Machine-learning estimates, not calculations

Compound	Theory	Separation work [J/m²]
SrCl2(111) on a CuGaS2(101) substrate	estimated r2SCAN+rVV10	0.29